Every entry in this file is a machine-learned estimate of what the listed functional would return, not a calculated or measured result. Some random noise has been added.

Based on ML-r2SCAN+rVV10, the relaxed adhesion energy (work per area to split the interface, minimized over which surface keeps the impurity) for RuAl(110) on β-silicon nitride-type Si3N4(10-10) with C at a coverage of 0.78 ML between them (remark: this method failed its lab check) is estimated at 2.26 J/m2.
When the Cu(111)-on-Zr-ended aluminium diboride-type ZrB2(0001) interface carrying C at 8.2 atoms per nm² (remark: not checked against measurements) is treated with ML-r2SCAN, the relaxed work of adhesion is 3.3 J/m2.
ML-r2SCAN puts the relaxed work of separation for an interface holding 3.8 atoms of Si per square nanometre between Ni(001) and Mg-ended cubic perovskite-type KMgF3(001) (remark: not checked against measurements) at about 0.48 J/m2.
The ML-r2SCAN+rVV10 functional places the interfacial work of separation for a film of Ag(111) on TiSi2(111) (C49 structure) with 8.7e14 S atoms per square centimetre at the interface (remark: this method has passed no lab check, and failed one on pairs that react) at about 0.67 J/m².
[ML-r2SCAN] The work of separation after relaxation for an interface holding 2.9 atoms/nm² of Cr between CuAu(101) and rhombohedral perovskite-type LaAlO3(10-10) (remark: not checked against measurements) is 0.87 J/m2.
Using ML-r2SCAN+rVV10, we find that the separation energy per unit area (after relaxation, impurity kept on the side that minimizes the energy) for Sn(100) on C49-type TiSi2(010) with 1.2e15 atoms/cm² of S where the two meet (remark: this method has passed no lab check, and failed one on pairs that react) is 0.6 J/m2.
The entry for the K(110)/TiSi(001) (FeB structure) interface after the addition of 8.5 S atoms per square nanometre (remark: this method has passed no lab check, and failed one on pairs that react) records the ML-r2SCAN+rVV10 work of separation (relaxed separated slabs minus the joined interface, per unit area, with the impurity on its preferred side) as 1.1 J/m².
Property: work of separation; system: TiN(001) in contact with rock salt-type TaN(001) across an interface containing 0.17 ML of S (remark: not checked against measurements); ML-r2SCAN value: 0.5 J/m².
In the ML-r2SCAN description of Al(111) in contact with B-ended HfB2(0001) (aluminium diboride structure) across an interface containing S at 0.56 monolayer coverage (remark: not checked against measurements), the relaxed film-substrate work of separation is about 1.2 J/m².
Question: For an overlayer of Ca(111) on Ti-ended Ti2AlC(0001) (211 MAX structure) with 1.29 ML of B at the buried interface (remark: not checked against measurements), what is the relaxed work of separation (cost per unit area of detaching the film, with the impurity on the more favourable face) in ML-r2SCAN? Answer: 2.7 J/m2.
According to ML-r2SCAN, the relaxed work of adhesion for Cu(111) on TiO2-ended cubic perovskite-type SrTiO3(001) with Al at 2/3 monolayer coverage between them (remark: not checked against measurements) equals 1.2 J/m2.
Using ML-r2SCAN+rVV10, we find that the interfacial work of separation (both surfaces relaxed, impurity retained by the one that binds it more strongly) for the Ru(0001)/rhombohedral perovskite-type LaAlO3(10-14) interface with S at an areal density of 9.9 nm^-2 (remark: this method failed a lab check: a work of adhesion's change between two substrates) is 0.5 J/m2.
Our ML-r2SCAN estimate of the work of separation (relaxed separated slabs minus the joined interface, per unit area, with the impurity on its preferred side) for Cr(110) on Zr-ended SrZrO3(101) (orthorhombic perovskite structure) with O impurities at 1.0e15 cm⁻² between them (remark: not checked against measurements) is about 0.7 J/m2.
Entry for ruthenium diboride-type RuB2(210) coated with RuAl(110), with N at 0.83 monolayer coverage at the boundary (remark: this method has passed no lab check, and failed one on pairs that react): ML-r2SCAN+rVV10 interfacial work of separation (both surfaces relaxed, impurity retained by the one that binds it more strongly) = 2.49 J/m².
The short answer is that the ML-r2SCAN relaxed work of separation for TiO2-ended cubic perovskite-type SrTiO3(001) covered first with 6.6e14 N atoms per square centimetre and then with Ta(110) (remark: not checked against measurements) is about 1.50 J/m2.
The ML-r2SCAN+rVV10 work of separation after relaxation for a layer of W(110) on a substrate of Nb2O5(110) (B-type pentoxide structure) with 6.8e14 Cl atoms per square centimetre sandwiched between them (remark: this method failed a lab check: a work of adhesion's change between two substrates) is 0.2 J/m².
If you need the relaxed work of adhesion for rock salt-type MgO(001) coated with Cu3Au(111), with C impurities at 2.3e14 cm⁻² at the boundary (remark: not checked against measurements), ML-r2SCAN gives about 0.45 J/m².
Within the ML-r2SCAN+rVV10 approximation, the impurity-modified work of separation for Au(111) on Ta-ended ε-Fe2N-type Ta2N(10-11) with 1.4e15 H atoms per square centimetre between them (remark: this method has passed no lab check, and failed one on pairs that react) takes the value about 1.3 J/m2.
